Surrogate-model predictions

CeO2(111) (fluorite structure) with an Au(001) overlayer was studied in surrogate r²SCAN+rVV10 (remark: this method failed a lab check: a work of adhesion's change between two substrates), where its work of separation (WoS) equals 0.82 J/m^2.
cubic NbC(100)/W5Si3-type V5Si3(110) was studied in surrogate r²SCAN+rVV10, where its work of interfacial separation equals 3.94 J/m^2.
LaGaO3(100) (orthorhombic perovskite structure) with an Au(001) overlayer was studied in surrogate r²SCAN+rVV10 (remark: this method failed a lab check: a work of adhesion's change between two substrates), where its work of separation (WoS) equals 0.99 J/m^2.
Within surrogate r²SCAN+rVV10, ZnWO4(010) (wolframite structure) with a Mg(0001) overlayer (remark: this method failed a lab check: a work of adhesion's change between two substrates) is found to have a work of separation (WoS) of 1.09 J/m^2.
rhombohedral MoS2(0001)/hexagonal WSe2(0001) was studied in surrogate r²SCAN+rVV10, where its work of interfacial separation equals 0.37 J/m^2.
Within surrogate r²SCAN+rVV10, hexagonal MgB2(10-11)/bcc Cr(100) is found to have a work of interfacial separation of 3.43 J/m^2.
Within surrogate r²SCAN+rVV10, Pm-3m HoRh(110) on R-3m KBiS2(10-14) (remark: this method failed a lab check: work of separation) is found to have a work of interfacial separation of 1.76 J/m^2.
NaF(110) (rock salt structure) with a La(001) overlayer was studied in surrogate r²SCAN+rVV10 (remark: this method failed a lab check: a work of adhesion's change between two substrates), where its work of separation (WoS) equals 0.74 J/m^2.
orthorhombic perovskite NdRhO3(100)/cubic GaN(110) was studied in surrogate r²SCAN+rVV10, where its work of interfacial separation equals 2.45 J/m^2.
cubic LaH2(110)/tetragonal Y2BiO2(101) was studied in surrogate r²SCAN+rVV10, where its work of interfacial separation equals 1.42 J/m^2.
hexagonal Ru7B3(11-20)/orthorhombic Pd3S(001) was studied in surrogate r²SCAN+rVV10, where its work of interfacial separation equals 3.7 J/m^2.
Within surrogate r²SCAN+rVV10, tetragonal RbAlF4(111)/cubic BaTe(100) is found to have a work of interfacial separation of 0.43 J/m^2.
Within surrogate r²SCAN+rVV10, TiO2(110) (brookite structure) with a Ce(111) overlayer (remark: this method failed a lab check: a work of adhesion's change between two substrates) is found to have a work of separation (WoS) of 2.57 J/m^2.
Within surrogate r²SCAN+rVV10, tetragonal WSi2(001)/A15 Cr3Si(111) is found to have a work of interfacial separation of 4.99 J/m^2.
Within surrogate r²SCAN+rVV10, P6/mmm BaAg5(11-21) on Pm-3n V3Ge(100) is found to have a work of interfacial separation of 2.1 J/m^2.
P63/mcm Zr5Si3(10-10) on P21/m Bi2In4S9(100) was studied in surrogate r²SCAN+rVV10 (remark: this method failed a lab check: work of separation), where its work of interfacial separation equals 2.02 J/m^2.
Within surrogate r²SCAN+rVV10, Mo2C(111) (ζ-Fe2N structure) with a Ta(110) overlayer (remark: this method has passed no lab check, and failed one on pairs that react) is found to have a work of separation (WoS) of 4.46 J/m^2.
marcasite-type NiSb2(010)/monoclinic NdS2(100) was studied in surrogate r²SCAN+rVV10 (remark: this method failed a lab check: work of separation), where its work of interfacial separation equals 0.71 J/m^2.
Within surrogate r²SCAN+rVV10, cubic VN(100)/matlockite-type BaHBr(001) (remark: this method failed a lab check: work of separation) is found to have a work of interfacial separation of 0.37 J/m^2.
Within surrogate r²SCAN+rVV10, B2 SmRh(110)/hexagonal PdTe(10-10) is found to have a work of interfacial separation of 2.01 J/m^2.
Within surrogate r²SCAN+rVV10, cubic TbHg(111)/hexagonal Pt2Si3(0001) is found to have a work of interfacial separation of 2.94 J/m^2.
trigonal Ta2C(01-11)/CrB-type NiB(010) was studied in surrogate r²SCAN+rVV10, where its work of interfacial separation equals 3.75 J/m^2.
Within surrogate r²SCAN+rVV10, hexagonal MoN(10-10)/monoclinic HfTe3(001) is found to have a work of interfacial separation of 1.2 J/m^2.
Within surrogate r²SCAN+rVV10, CdF2(110) (fluorite structure) with a Ce(111) overlayer (remark: this method failed a lab check: a work of adhesion's change between two substrates) is found to have a work of separation (WoS) of 3 J/m^2.
cubic RuAl(111)/orthorhombic WTe2(001) was studied in surrogate r²SCAN+rVV10, where its work of interfacial separation equals 1.88 J/m^2.
Within surrogate r²SCAN+rVV10, rhombohedral Ba3Nb2O8(01-12)/tetragonal SnF4(001) is found to have a work of interfacial separation of 0.38 J/m^2.
Within surrogate r²SCAN+rVV10, TaN(10-10) (P-62m)/trigonal SnSe2(0001) (remark: this method failed a lab check: work of separation) is found to have a work of interfacial separation of 2.22 J/m^2.
Within surrogate r²SCAN+rVV10, cubic Fe(100)/orthorhombic Sr3Sn2O7(100) (remark: this method failed a lab check: work of separation) is found to have a work of interfacial separation of 0.55 J/m^2.
Within surrogate r²SCAN+rVV10, hexagonal NbSe2(0001)/monoclinic Nb2O5(001) (remark: this method failed a lab check: work of separation) is found to have a work of interfacial separation of 0.22 J/m^2.
Cmcm Zr3AlN(001) on Pm-3m BaMoO3(100) was studied in surrogate r²SCAN+rVV10, where its work of interfacial separation equals 3.27 J/m^2.
face-centered cubic Al(100)/tetragonal CoPt(001) was studied in surrogate r²SCAN+rVV10, where its work of interfacial separation equals 5.04 J/m^2.
orthorhombic ZrGe2(010)/orthorhombic Bi2TeO5(100) was studied in surrogate r²SCAN+rVV10 (remark: this method failed a lab check: work of separation), where its work of interfacial separation equals 1.44 J/m^2.